Surrogate-model predictions for materials that may not exist (not simulated directly)

[ML-r2SCAN meta-GGA] amorphous SiO2 with an Ag3Ru metal gate (remark: a learned potential made the glass; this method failed a lab check): effective work function = 4.02 eV
[ML-r2SCAN meta-GGA] orthorhombic Sc5SbTe4 (011) in Immm: surface energy = 0.57 J/m²
[ML-r2SCAN meta-GGA] orthorhombic Ba3Mg10Cu10As4 (311) in Fmm2: work function = 3.22 eV
[ML-r2SCAN+rVV10 with HSE06 band edges] C2/m CuAl(11-2) on P-3m1 ZrS2(0001) (remark: this method failed a lab check): electron barrier = 0.26 eV